compound & symmetry & theory & phonon cutoff frequency [1/cm] \\
\hline
RbSi$_2$(PO$_4$)$_3$ & P-1 & ML-DFT (r2SCAN) & 1330 \\